Surrogate-model predictions:

Ra3Sb4O in P21/c, (010) surface, from the bulk band edges; ML-hybrid DFT (HSE06); ionisation energy: 3.3 eV
Hf in P6₃/mmc, hexagonal, single rhodium impurity atom; ML-DFT (r2SCAN); solution energy E_sol (elemental solute reference): -0.2 eV
Ca₃MgSnTe₅ in P6₃mc, hexagonal, (21-30) surface plane; ML-r2SCAN+rVV10; surface energy σ: 0.5 J/m2
Si₀.₁₅₆₂₅Ge₀.₇₁₈₇₅Sn₀.₁₂₅/InP on a (001) Ge₀.₉₆₈₇₅Sn₀.₀₃₁₂₅ substrate; ML-HSE06 + spin-orbit coupling (remark: this method failed a lab check); barrier height for electrons going from Si₀.₁₅₆₂₅Ge₀.₇₁₈₇₅Sn₀.₁₂₅ to InP: -0.1 eV